Surrogate-model predictions

* monoclinic hafnium dioxide, Ag interstitial migration, neutral: ML-estimated r²SCAN migration barrier 2.08 eV
* theta-aluminium oxide, Cu interstitial next to an O-site vacancy: ML-estimated HSE06 binding energy for V(O)⁺² + Cu(i)⁺¹ ⇌ (V(O)–Cu(i))⁺³ (isolated defects minus complex) -0.36 eV